Machine-learning estimates, not calculations

ML-r2SCAN predicts that vacancy-mediated K diffusion in Al2O3 (C2/m) (θ-phase, on Al's site, paired with a vacancy of Al, charge -5) has a migration barrier of 2.83 eV.
surrogate HSE06 predicts that the interstitial Pd atom in charge state +1 in ZnSe (zinc-blende) has a migration barrier of 0.23 eV.